Ba(110) on Ta-ended TaN(0001) (ε-TaN structure) | ML-r2SCAN+rVV10 (remark: this method failed a lab check) | contact angle θ 1 deg
Rh(111) on Ta2C(0001) (anti-CdI2 structure) | ML-r2SCAN+rVV10 (remark: this method failed a lab check) | contact angle θ 0 deg
interface between copper(001) and Ti-terminated titanium silicon carbide (0001) | ML-r2SCAN+rVV10 (remark: this method failed a lab check) | contact angle θ 1 deg
interface between iridium(111) and Ti-terminated Ti<sub>2</sub>AlC(0001) | ML-r2SCAN+rVV10 (remark: this method failed a lab check) | contact angle θ 1 deg